{"formula": "Be5SeS4", "sg": "R3m", "case": "Li on Be's site", "xc": "ML-HSE06", "remark": "further charges may be stable", "(0/−) acceptor level above the valence band [eV]": 0.25}
{"formula": "CdCu2SiSeS3", "sg": "Cm, #8", "case": "P_S", "xc": "ML-r2SCAN with HSE06 band edges", "remark": "further charges may be stable", "(0/−) acceptor level above the valence band [eV]": 0.75}
{"formula": "GeSi2O6", "sg": "C2/c", "case": "N on O's site", "xc": "ML-HSE06", "remark": "further charges may be stable", "(0/−) acceptor level above the valence band [eV]": 3.45}
{"formula": "Ga4AsP3", "sg": "P-43m, #215", "case": "Se_P", "xc": "ML-HSE06", "remark": "further charges may be stable", "(0/−) acceptor level above the valence band [eV]": 2.07}
{"formula": "La12BrCl3O16", "sg": "P4/mmm, #123", "case": "O_La", "xc": "ML-DD-RSH-CAM", "remark": "further charges may be stable", "(0/−) acceptor level above the valence band [eV]": 2.34}
{"formula": "La2BAlO6", "sg": "P21/c, #14", "case": "Mg_La", "xc": "ML-r2SCAN with HSE06 band edges", "remark": "further charges may be stable", "(0/−) acceptor level above the valence band [eV]": 0.86}
{"formula": "TiGeF6", "sg": "P213, #198", "case": "V_Ti", "xc": "ML-r2SCAN with HSE06 band edges", "remark": "further charges may be stable", "(0/−) acceptor level above the valence band [eV]": 1.77}
{"formula": "HgAg2SiS4", "sg": "I-42m, #121", "case": "Al_Si", "xc": "ML-r2SCAN with HSE06 band edges", "remark": "further charges may be stable", "(0/−) acceptor level above the valence band [eV]": 0.12}